# Properties predicted by machine learning

S5H9GdN2O8 (C222_1) | ML-r²SCAN+rVV10 | effective mass of a hole (m*h) 6.4 m0
Ni2As2O7 (C2/m) | ML-r²SCAN+U | effective mass of a hole (m*h) 5.8 m0
HoInF6 (R-3) | ML-r2SCAN | effective mass of a hole (m*h) 7.6 m0
Ca2CuO2Br (R-3m) | ML-r2SCAN | effective mass of a hole (m*h) 17.0 m0
C13H9BrN4SeS (P-1) | ML-r²SCAN+rVV10 | effective mass of a hole (m*h) 6.8 m0
Ba2MnTe3 (Cmcm) | ML-r²SCAN+rVV10 | effective mass of a hole (m*h) 2.11 m0
Cs2Te2S (I4/mmm) | ML-r²SCAN+rVV10 | effective mass of a hole (m*h) 1.13 m0
BaSrBeO3 (P2_1/c) | ML-r2SCAN | effective mass of a hole (m*h) 3.05 m0